These calculated values have been blurred a little, so none is exact

- monoclinic HfO2, complex formed by Hf-site Ti and O-site F: approximate HSE06 hybrid DFT Eb (> 0 is attractive) for neutral pair from neutral constituents 2.03 eV
- corundum (Al2O3), complex formed by a H interstitial defect and Al-site Zn: approximate HSE06 hybrid DFT Eb (> 0 is attractive) for Zn_Al′ + H_i^• ⇌ (Zn_Al-H_i)^× 1.21 eV